Estimated by a model fitted to DFT

[ML-estimated r2SCAN+rVV10] I-42d copper gallium sulfide (110)/F-43m cadmium selenide (110) stack: W_sep = 0.35 J m⁻²
[ML-estimated r2SCAN+rVV10] P4/mmm TaRu(101) on Fd-3m LaRu2(111): W_sep = 3.27 J m⁻²
[ML-estimated r2SCAN+rVV10] I-4 zinc aluminum selenide (001)/P4/nmm bismuth oxychloride (001) stack: W_sep = 0.49 J m⁻²
[ML-estimated r2SCAN+rVV10] P4mm barium titanate (210)/P63/mmc SrAgP(10-10) stack: W_sep = 1.01 J m⁻²
[ML-estimated r2SCAN+rVV10] P-62m tantalum nitride (11-20)/Cmcm LaRh(010) stack: W_sep = 2.25 J m⁻²
[ML-estimated r2SCAN+rVV10] Fd-3m ZrW2(100) on Pnma Cr3C2(001): W_sep = 5.4 J m⁻²
[ML-estimated r2SCAN+rVV10] Fd-3m YPt2(100) on Pa-3 SrN2O6(100) (remark: this method failed a lab check: work of separation): W_sep = 0.98 J m⁻²
[ML-estimated r2SCAN+rVV10] P213 osmium monosilicide (100)/P3221 CaIr2P2(10-10) stack: W_sep = 2.83 J m⁻²
[ML-estimated r2SCAN+rVV10] Pnma antimony selenide (100)/Pnma PbBi2S4(001) stack: W_sep = 0.47 J m⁻²
[ML-estimated r2SCAN+rVV10] Fd-3m LaNi2(100) on Pca21 HfO2(110) (remark: this method failed a lab check: work of separation): W_sep = 1.98 J m⁻²
[ML-estimated r2SCAN+rVV10] Pm-3m NbIr3(100)/Pnma IrGe(001) stack: W_sep = 4.31 J m⁻²
[ML-estimated r2SCAN+rVV10] P21/m zirconium tritelluride (001)/Fm-3m barium magnesium tungstate (111) stack (remark: this method failed a lab check: work of separation): W_sep = 0.48 J m⁻²
[ML-estimated r2SCAN+rVV10] molybdenum(110) deposited on tellurium dioxide (101) (remark: this method failed a lab check: a work of adhesion's change between two substrates): W_sep = 2.96 J m⁻²
[ML-estimated r2SCAN+rVV10] nickel monoaluminide (110) deposited on palladium silicide (10−11) (remark: this method has passed no lab check, and failed one on pairs that react): W_sep = 2.95 J m⁻²
[ML-estimated r2SCAN+rVV10] Fm-3m potassium hexafluorosilicate (111)/P63/mmc molybdenum disulfide (0001) stack: W_sep = 0.22 J m⁻²
[ML-estimated r2SCAN+rVV10] P6/mmm hafnium diboride (10-11)/Pm-3m strontium titanate (110) stack (remark: this method failed a lab check: work of separation): W_sep = 1.78 J m⁻²
[ML-estimated r2SCAN+rVV10] P63/mmc Hf(10-11) on P6/mmm SrAg5(0001): W_sep = 2.73 J m⁻²
[ML-estimated r2SCAN+rVV10] P4/mmm CoPt(001)/P42/mnm magnesium fluoride (101) stack (remark: this method failed a lab check: work of separation): W_sep = 0.69 J m⁻²
[ML-estimated r2SCAN+rVV10] Pm-3m SrHg(110)/P63/mmc beryllium(10-11) stack: W_sep = 1.81 J m⁻²
[ML-estimated r2SCAN+rVV10] R-3 Mo3Te4(10-11) on R-3m CuInO2(01-12) (remark: this method failed a lab check: work of separation): W_sep = 0.53 J m⁻²
[ML-estimated r2SCAN+rVV10] strontium(111) deposited on Ti-terminated calcium titanate (010) (remark: this method failed a lab check: a work of adhesion's change between two substrates): W_sep = 1.9 J m⁻²
[ML-estimated r2SCAN+rVV10] Pm-3m YPt3(110)/P4mm barium titanate (100) stack (remark: this method failed a lab check: work of separation): W_sep = 1.95 J m⁻²
[ML-estimated r2SCAN+rVV10] Fddd titanium digermanide (010)/Fd-3m carbon(100) stack (remark: this method failed a lab check: work of separation): W_sep = 2.78 J m⁻²
[ML-estimated r2SCAN+rVV10] Pm-3m TmMg(110)/I4/mmm diplatinum silicide (101) stack: W_sep = 3.69 J m⁻²
[ML-estimated r2SCAN+rVV10] P-3m1 CaMg2As2(10-11) on R-3m KHoS2(10-14): W_sep = 0.77 J m⁻²
[ML-estimated r2SCAN+rVV10] P4/mmm TaRu(110)/P-62m tantalum nitride (10-10) stack: W_sep = 4.71 J m⁻²
[ML-estimated r2SCAN+rVV10] Pm-3m MgAu(100)/F-43m gallium nitride (110) stack (remark: this method failed a lab check: work of separation): W_sep = 1.71 J m⁻²
[ML-estimated r2SCAN+rVV10] Zn(0001) on CdF2(110) (fluorite structure) (remark: this method failed a lab check: a work of adhesion's change between two substrates): W_sep = 0.88 J m⁻²
[ML-estimated r2SCAN+rVV10] Im-3m sodium(100)/I4/mmm Ca4Sb2O(001) stack (remark: this method failed a lab check: work of separation): W_sep = 0.39 J m⁻²
[ML-estimated r2SCAN+rVV10] Cmcm zirconium disilicide (021)/Fm-3m niobium nitride (100) stack: W_sep = 1.89 J m⁻²
[ML-estimated r2SCAN+rVV10] I4/mmm Sr2ZnN2(001) on I41/a BaWO4(001): W_sep = 0.79 J m⁻²
[ML-estimated r2SCAN+rVV10] nickel monoaluminide (110) deposited on niobium carbide (001) (remark: this method has passed no lab check, and failed one on pairs that react): W_sep = 2.19 J m⁻²